These notes report only estimates from a machine-learned model of what the named methods would give, not calculations or measurements. Some random noise has been added.

The table lists the ML-r²SCAN+rVV10 interfacial work of separation (both surfaces relaxed, impurity retained by the one that binds it more strongly) for Cu(111)/Zr-terminated aluminium diboride-structured ZrB₂(0001) with 11.5 atoms/nm² of F between film and substrate (remark: this method has passed no lab check, and failed one on pairs that react) as 0.39 J m⁻².
Q: What is the ML-hybrid DFT (HSE06) pair binding energy (neutral pair from neutral constituents, positive if bound) for the vacancy-Pd pair (Vac(Ga)–Pd(In)) in CuAu-type InGaAs2 (ordered alloy)? A: 0.1 eV.
The ML-DFT (r2SCAN) relaxed film-substrate work of separation for the RuAl(110)/fluorite-structured CaF₂(110) interface after the addition of F at 0.25 monolayer coverage (remark: not checked against measurements) is 0.5 J m⁻².
Estimated minimum segregation energy (interface minus semiconductor interior, at the most favourable site) for substitutional C on the Ge site at the interface of Ge(110) with an overlayer of Ir₂Si (Co2Si type) (remark: an idealized interface) (ML-DFT (r2SCAN)): -0.9 eV.
Within ML-hybrid DFT (HSE06), the binding energy (positive if they attract) (between neutral defects) for the complex formed by a Na interstitial and a Fe-for-Zn substitution in cubic ZnTe comes to about 0.6 eV.
With ML-hybrid DFT (HSE06), the pair binding energy (positive if bound) for neutral pair from neutral constituents for O-site F complexed with Ge-site Sr (F_O–Sr_Ge) in tetragonal GeO2 is 4.1 eV.
Within ML-hybrid DFT (HSE06), the stepwise interstitial binding energy for a monovacancy with two Se substituted in its first shell in diamond-cubic germanium (Fd3̄m, No. 227) with the Cl_i defect attached (remark: all defects neutral) comes to 2.9 eV.
In the ML-DFT (r2SCAN) description of the O_i defect at the buried interface of Cu₂As-covered Si(001) (remark: an idealized interface), the solute segregation energy (energy with the dopant at its preferred interface site less that with it in the semiconductor) is -0.1 eV.
For Se on O's site next to interstitial Ti in wurtzite BeO (P63mc), the binding energy (positive if they attract) (between neutral defects) expected from ML-hybrid DFT (HSE06) is -0.6 eV.
For the TiN(001)/lithium niobate-structured LiTaO₃(112̄0) boundary decorated with 7.4e14 atoms/cm² of H (remark: this method failed a lab check: a work of adhesion's change between two substrates), the work of separation after relaxation at the ML-r²SCAN+rVV10 level of theory is about 1.04 J m⁻².
The ML-DFT (r2SCAN) functional places the relaxed separation energy per unit area for the interface between AgMg(110) and N-terminated ε-Fe2N-structured Ta₂N(112̄1) containing 10.8 O atoms per square nanometre (remark: not checked against measurements) at about 1.4 J m⁻².
For Ta(110) on rock salt-structured MgO(110) with H impurities at 1.0e15 cm⁻² trapped beneath the film (remark: not checked against measurements), the ML-DFT (r2SCAN) relaxed work of separation (impurity left on the energetically preferred surface) is about 1.23 J m⁻².
The value we adopt for the ML-DFT (r2SCAN) interfacial segregation energy (energy at the preferred interface site, taking the semiconductor interior as zero) of N at an interstitial site at the interface of Ca on Si(001) (remark: an idealized interface) is -2.4 eV.
At the ML-hybrid DFT (HSE06) level, the complex binding energy for neutral pair from neutral constituents (> 0 is attractive) for Si on Ga's site next to interstitial Ta in zinc-blende GaP (F-43m) is -0.4 eV.
Note that the ML-r²SCAN+rVV10 relaxed film-substrate work of separation for a layer of Au(001) on a substrate of FeSi-structured CoSi(110) with F at 13.5 atoms per nm² sandwiched between them (remark: this method has passed no lab check, and failed one on pairs that react) is 0.33 J m⁻².
